Estimates for ideal, clean interfaces

calcium(111) deposited on potassium chloride (110) by ML-estimated r2SCAN+rVV10 (remark: this method failed a lab check: a work of adhesion's change between two substrates) => work of separation W_sep 0.5 J/m2
R-3m PtCoO2(0001) on I4/mcm Nb5Si3(101) by ML-estimated r2SCAN+rVV10 => work of separation W_sep 6.3 J/m2